Surrogate-model predictions for real and hypothetical materials (not calculations)

With ML-HSE06, we obtain for HgLiNiGeTe4 (I-4, no. 82) an estimated energy band gap of 0.67 eV.